Sr2C3 in No. 220 by ML-DFT (r2SCAN) → K0 60 GPa
Mg4H12Os3CN12 in P-4m2 by ML-DFT (r2SCAN) → K0 65 GPa
Ru3BaP2 in No. 191 by ML-DFT (r2SCAN) → K0 159 GPa
Au2IrCrSc4C2 in No. 8 by ML-DFT (r2SCAN) → K0 135 GPa
K2Si3C2O10 in P21/c by ML-DFT (r2SCAN) → K0 33.0 GPa
Ni5Fe5Hf4P6 in No. 36 by ML-DFT (r2SCAN) → K0 187 GPa
CdY7Li5Ge3S12 in No. 1 by ML-r2SCAN+rVV10 → K0 62 GPa
InGa4La5 in No. 123 by ML-DFT (r2SCAN) → K0 53 GPa
Rb8LaZr16Sc7Sb8Te8 in P4mm by ML-DFT (r2SCAN) → K0 43.9 GPa
Rh5ZnB2 in Immm by ML-DFT (r2SCAN) → K0 227 GPa
CaPd2Sr2 in No. 121 by ML-DFT (r2SCAN) → K0 36.1 GPa
Ga3CrIr4Ca2 in No. 65 by ML-DFT (r2SCAN) → K0 133 GPa
GaEuLiF6 in No. 163 by ML-DFT (r2SCAN) → K0 62 GPa
Pd5CuAlMg2Y6 in No. 188 by ML-DFT (r2SCAN) → K0 82 GPa
SnVY2 in No. 11 by ML-r2SCAN+rVV10 → K0 66 GPa
H30C29N3Cl3O9 in Pnma by ML-r2SCAN+rVV10 → K0 13.7 GPa
CaFe2As2(PO4)5(SO4) in P1 by ML-r2SCAN+U → K0 50.3 GPa
Cs2Se5 in No. 19 by ML-r2SCAN+rVV10 → K0 14.7 GPa
TiTeF8 in No. 216 by ML-DFT (r2SCAN) → K0 23.6 GPa
In5As3P2 in No. 36 by ML-DFT (r2SCAN) → K0 62 GPa
Cr4CdMgO8 in No. 14 by ML-r2SCAN+U → K0 178 GPa
AlRu3Zr2 in No. 166 by ML-DFT (r2SCAN) → K0 193 GPa
Ba5H4S2 in No. 166 by ML-DFT (r2SCAN) → K0 29.5 GPa
SrGeP2 in No. 92 by ML-DFT (r2SCAN) → K0 49.9 GPa